# Machine-learning estimates for real and hypothetical materials (not simulated directly)

With ML-r2SCAN, we obtain for Fe4MnMoP4Ta [P63/mmc, No. 194] an interband contribution to ε2 at 1.5 eV of 29.8.

Calculations on the Sc-W-Hf compound ScWHf14 [P4/mmm, No. 123] with ML-r2SCAN yield an interband contribution to ε2 at 1.5 eV of 22.9.

With ML-r2SCAN, we obtain for SrCu4Au12 [Im-3] an interband contribution to ε2 at 1.5 eV of 14.3.

Calculations on HfNiNbPt [Pmmm] with ML-r2SCAN yield an interband contribution to ε2 at 1.5 eV of 29.0.

Calculations on the Al-Zn-Fe-Os compound Al13Zn5FeOs4 [Cmmm, No. 65] with ML-r2SCAN yield an interband contribution to ε2 at 1.5 eV of 20.8.

Calculations on the La-Pd-Al compound La3Pd4Al4 [Immm, No. 71] with ML-r2SCAN yield an interband contribution to ε2 at 1.5 eV of 22.7.

Calculations on iridium niobium sulfide (IrNb3S6) [P6322, No. 182] with ML-r2SCAN yield an interband contribution to ε2 at 1.5 eV of 11.5.

With ML-r2SCAN, we obtain for the Sr-Mg-La compound SrMg2La4 [Immm, No. 71] an interband contribution to ε2 at 1.5 eV of 28.0.

With ML-r2SCAN, we obtain for the Ca-Mg-Cu compound CaMg5Cu2 [C2/m, No. 12] an interband contribution to ε2 at 1.5 eV of 16.0.

Calculations on calcium rhodium phosphide (Ca2Rh6P) [P-3m1, No. 164] with ML-r2SCAN yield an interband contribution to ε2 at 1.5 eV of 28.4.

With ML-r2SCAN, we obtain for the Sr-Y-Ag-Ir compound Sr2Y2AgIr3 [Imm2, No. 44] an interband contribution to ε2 at 1.5 eV of 21.8.

With ML-r2SCAN, we obtain for hafnium zirconium silicide (HfZrSi) [Fmmm, No. 69] an interband contribution to ε2 at 1.5 eV of 22.4.

Calculations on copper beryllium magnesium selenide (CuBe2MgSe4) [I-42m, No. 121] with ML-r2SCAN+rVV10 yield an interband contribution to ε2 at 1.5 eV of 1.39.

With ML-r2SCAN, we obtain for Ag3CuIn3Si2 [P-62m] an interband contribution to ε2 at 1.5 eV of 40.7.

With ML-r2SCAN, we obtain for the Ba-Au-Pd compound Ba2Au5Pd4 [Fmmm, No. 69] an interband contribution to ε2 at 1.5 eV of 24.1.

Calculations on chromium nickel germanide (CrNi15Ge4) [Fmm2, No. 42] with ML-r2SCAN yield an interband contribution to ε2 at 1.5 eV of 42.6.